Estimated by a model fitted to DFT

* m-ZrO$_{2}$, pair made of K substituting for Zr and N substituting for O: ML-estimated HSE binding energy E$_{b}$ (neutral defects, isolated defects minus complex) 3.81 eV
* baddeleyite-type HfO$_{2}$, pair made of Ag substituting for Hf and F substituting for O: ML-predicted HSE binding energy E$_{b}$ (neutral defects, isolated defects minus complex) 5.47 eV
* β-Si3N4 (space group P63/m), P on Si's site next to Zr on Si's site: ML-HSE binding energy E$_{b}$ (P$_{\mathrm{Si}}^{1-}$ + Zr$_{\mathrm{Si}}^{2-}$ → (P$_{\mathrm{Si}}$-Zr$_{\mathrm{Si}}$)$^{3-}$, isolated defects minus complex) 0.91 eV
* alpha-quartz SiO$_{2}$, pair made of C substituting for Si and Te substituting for O: ML-estimated HSE binding energy E$_{b}$ (C$_{\mathrm{Si}}^{0}$ + Te$_{\mathrm{O}}^{0}$ → (C$_{\mathrm{Si}}$-Te$_{\mathrm{O}}$)$^{0}$, isolated defects minus complex) 1.73 eV
* 4H-SiC (space group P6$_{3}$mc, hexagonal), pair made of As substituting for C and a C antisite on the Si site: surrogate HSE binding energy E$_{b}$ (As$_{\mathrm{C}}^{1+}$ + C$_{\mathrm{Si}}^{0}$ + e⁻ → (As$_{\mathrm{C}}$-C$_{\mathrm{Si}}$)$^{0}$, isolated defects minus complex) 1.37 eV
* wurtzite GaN (space group P6$_{3}$mc, hexagonal), pair made of C substituting for N and Na substituting for Ga: estimated HSE binding energy E$_{b}$ (C$_{\mathrm{N}}^{1-}$ + Na$_{\mathrm{Ga}}^{2-}$ → (C$_{\mathrm{N}}$-Na$_{\mathrm{Ga}}$)$^{3-}$, isolated defects minus complex) -1.82 eV
* h-BN, pair made of Ga substituting for B and Ti substituting for B: ML-HSE binding energy E$_{b}$ (E$_{F}$ at midgap, isolated defects minus complex) 0.22 eV
* wurtzite AlN, pair made of Ta substituting for Al and a N interstitial: estimated HSE binding energy E$_{b}$ (E$_{F}$ at the CBM, isolated defects minus complex) 1.66 eV
* θ-Al2O3 (space group C2/m), interstitial H next to interstitial Ni: ML-estimated HSE binding energy E$_{b}$ (neutral defects, isolated defects minus complex) 1.78 eV
* ordered Hf$_{0.5}$Zr$_{0.5}$O$_{2}$ (space group Pc, monoclinic), pair made of I substituting for O and Na substituting for Zr, ordered alloy phase: surrogate HSE binding energy E$_{b}$ (neutral defects, isolated defects minus complex) 6.34 eV
* bixbyite In2O3 (space group Ia-3), Ca on In's site next to interstitial Co: ML-estimated HSE binding energy E$_{b}$ (Ca$_{\mathrm{In}}^{1-}$ + Co$_{\mathrm{i}}^{3+}$ → (Ca$_{\mathrm{In}}$-Co$_{\mathrm{i}}$)$^{2+}$, isolated defects minus complex) 1.72 eV
* β-Ga$_{2}$O$_{3}$, pair made of B substituting for Ga and Ca substituting for Ga: estimated HSE binding energy E$_{b}$ (B$_{\mathrm{Ga}}^{1+}$ + Ca$_{\mathrm{Ga}}^{0}$ → (B$_{\mathrm{Ga}}$-Ca$_{\mathrm{Ga}}$)$^{1+}$, isolated defects minus complex) 0.98 eV
* diamond cubic Si (space group Fd-3m), interstitial Cr next to interstitial vanadium (V, which isn't a vacancy): ML-estimated HSE binding energy E$_{b}$ (Cr$_{\mathrm{i}}^{0}$ + vanadium$_{\mathrm{i}}^{0}$ → (Cr$_{\mathrm{i}}$-vanadium$_{\mathrm{i}}$)$^{0}$, isolated defects minus complex) 1.11 eV
* sphalerite-type CdTe, pair made of I substituting for Te and Zr substituting for Cd: estimated HSE binding energy E$_{b}$ (neutral defects, isolated defects minus complex) 0.36 eV
* ZB GaAs, pair made of Si substituting for Ga and Sr substituting for Ga: ML-HSE binding energy E$_{b}$ (Si$_{\mathrm{Ga}}^{1+}$ + Sr$_{\mathrm{Ga}}^{1-}$ → (Si$_{\mathrm{Ga}}$-Sr$_{\mathrm{Ga}}$)$^{0}$, isolated defects minus complex) 0.45 eV
* diamond-cubic Ge (space group Fd$\bar{3}$m, cubic), pair made of substitutional As and substitutional La: ML-estimated HSE binding energy E$_{b}$ (As$_{\mathrm{Ge}}^{1+}$ + La$_{\mathrm{Ge}}^{1-}$ → (As$_{\mathrm{Ge}}$-La$_{\mathrm{Ge}}$)$^{0}$, isolated defects minus complex) 0.86 eV
* InGaZnO$_{4}$ (space group P2/m, monoclinic), pair made of Na substituting for In and Ta substituting for Ga, ordered alloy phase: ML-estimated HSE binding energy E$_{b}$ (Na$_{\mathrm{In}}^{0}$ + Ta$_{\mathrm{Ga}}^{2+}$ → (Na$_{\mathrm{In}}$-Ta$_{\mathrm{Ga}}$)$^{2+}$, isolated defects minus complex) 0.29 eV